Surrogate-model predictions

We ran ML-estimated HSE06 on Li on the Hf site adjacent to Sn on the Hf site in monoclinic hafnium(IV) oxide and found that its complex binding energy for (Li_Hf–Sn_Hf)⁵⁻ formed from Li_Hf³⁻ + Sn_Hf²⁻ (positive = bound) is -0.83 eV.

When Sc on the Al site adjacent to a C interstitial defect in alpha-aluminum(III) oxide (R-3c) is calculated with ML-predicted HSE06, the complex binding energy for (Sc_Al–C_i)⁺ formed from Sc_Al⁰ + C_i⁺ (positive = bound) is 0.4 eV.

When As on C's site next to Sn on C's site in 4H-SiC (P63mc) is calculated with ML-estimated HSE06, the complex binding energy for (As_C–Sn_C)²⁺ formed from As_C⁺ + Sn_C⁺ (positive = bound) is -0.47 eV.